compound  symmetry  system  theory  remark  result
HfSiAl6  P3121  -  ML-r2SCAN  -  predicted electronic band gap 0.00 eV
amorphous Ga$_{0.8}$Ta$_{0.2}$O$_{1.7}$ deposited on Ga$_{2}$AsP  -  -  ML-r2SCAN with hybrid band edges  a learned potential made the glass; this method failed a lab check  conduction band offset (CBO, barrier for electrons) 0.22 eV
Ag$_{2}$Al$_{2}$SeS$_{3}$  C2, no. 5  silver-site promethium (Pm$_{\mathrm{Ag}}$)  ML-HSE06  further charges may be stable; 4f levels left out  (+1/0) thermodynamic transition level above the valence band edge 2.42 eV
Ge2SeO  Pmc21  -  ML-evGW0  -  predicted electronic band gap 2.15 eV
interface between crystalline TaZr and amorphous HfO$_{2}$, with 4.5 interfacial O atoms per nm²  -  -  ML-r2SCAN  a learned potential made the glass  rigid work of separation 3.29 J/m2
Nb (niobium)  -  dilute Al dopant  ML-r2SCAN  -  E$_{sol}$ relative to the pure solute element -0.75 eV
amorphous B63Te37 oxide  -  -  ML-r2SCAN  a learned potential made the glass  low-frequency dielectric constant 9.9
Co$_{12}$Ni(0001) slab  R$\bar{3}$, no. 148  -  ML-r2SCAN  -  specific surface energy 2.27 J/m2
Cs6BeCd8P8  P-4m2  -  ML-r2SCAN+rVV10  without LO-TO splitting  maximum zone-center phonon frequency (no LO-TO splitting) 393 cm⁻¹
P6$_{3}$/mmc RhTe (10$\bar{1}$0)/F$\bar{4}$3m GaP (110) interface  -  -  ML-r2SCAN+rVV10  this method failed a lab check  work of interfacial separation 0.86 J/m2
La$_{2}$MnNb$_{2}$Al$_{9}$  P1, no. 1  -  ML-r2SCAN  -  shear modulus of elasticity 63 GPa
ZnS0.1875Te0.8125/In0.75Al0.25As0.9375P0.0625 on InP(110)  -  -  ML-HSE06 with spin–orbit coupling  this method failed a lab check  valence-band offset (first layer minus the second layer) -0.09 eV
Cu$_{2}$Ga$_{2}$TeSe$_{3}$  C2, no. 5  T/K = 300  ML-r2SCAN  -  isotopically pure κ$_{ph}$ 7.6 W/m-K
Sr$_{2}$NiWO$_{6}$ (strontium nickel tungstate)  P2$_{1}$/c, no. 14  T/K = 300  ML-r2SCAN+U  -  isotopically pure κ$_{ph}$ 3.21 W/m-K
PaOs$_{3}$Be  Pm$\bar{3}$m, no. 221  -  ML-r2SCAN  -  E$_{form}$ -0.14 eV atom⁻¹
Fe$_{3}$LaN  Pm$\bar{3}$m, no. 221  -  ML-PBEsol  -  bulk resistivity at room temperature 42.1 μΩ·cm
amorphous Ba$_{0.5}$Mg$_{0.5}$O$_{0.73}$N$_{0.18}$ deposited on Ge  -  -  ML-r2SCAN with hybrid band edges  a learned potential made the glass; this method failed a lab check  conduction band offset (CBO, barrier for electrons) 1.40 eV
(Si$_{0.73}$Zr$_{0.27}$)O$_{2}$ glass  -  -  ML-r2SCAN+rVV10  a learned potential made the glass  energy of formation from the elements -3.12 eV atom⁻¹
Lu2Ge  P-3m1  -  ML-r2SCAN  -  predicted electronic band gap 0.00 eV
YSn2  P-3m1  -  ML-r2SCAN  -  bulk resistivity at room temperature 30.7 μΩ·cm
Ni$_{5}$AuZn$_{6}$  Cmmm, no. 65  -  ML-r2SCAN  -  predicted electronic band gap 0.00 eV
amorphous SiO$_{2}$/HfO$_{2}$ with a mixed-oxide dipole layer (75% Yb, 25% Zr)  -  -  ML-r2SCAN  a learned potential made the glass; this method failed a lab check; the HfO2 is largely crystalline  threshold voltage shift -0.199 V
Si$_{26.8}$Al$_{9.7}$Sc$_{2.3}$O$_{39.7}$N$_{21.4}$ glass  -  -  ML-r2SCAN  a learned potential made the glass  predicted bandgap energy with band tails included 3.18 eV
Rb$_{4}$Bi$_{2}$O$_{5}$  Cm, no. 8  rubidium diffusion via vacancies, ion charge: 2, path: the easiest  ML-HSE06 on a learned potential's paths  -  migration barrier E$_{m}$ 0.43 eV
I4/mcm CoSn$_{2}$ (101)/Fm$\bar{3}$m La (111) interface  -  -  ML-r2SCAN+rVV10  this method failed a lab check  work of interfacial separation 2.36 J/m2
Ba$_{6}$Bi$_{7}$Te$_{6}$(100) slab  F$\bar{4}$3m, no. 216  -  ML-r2SCAN  -  ΔE$_{ads}$(CO) at the r²SCAN level -0.36 eV
amorphous B59H11Y16C14 at 2.310 g/cm³  -  -  ML-r2SCAN+rVV10  a learned potential made the glass  tensile modulus 212 GPa
CeP2S6  P42/m  (310) surface  ML-RPBE  -  DFT (RPBE) adsorption energy for C* 4.10 eV
ZrRhCu  Pnma  (101) surface  ML-r2SCAN  -  specific surface energy 1.79 J/m2
P4$_{2}$/mnm V$_{8}$N (100)/Pnma Bi$_{2}$S$_{3}$ (100) interface  -  -  ML-r2SCAN+rVV10  this method failed a lab check  work of interfacial separation 3.49 J/m2
Ti  P63/mmc  dilute Ag solute  ML-r2SCAN+rVV10  -  E$_{sol}$ relative to the pure solute element 0.46 eV
Cs4BiSbO5  P-1  -  ML-HSE06  -  ion-clamped dielectric constant 3.24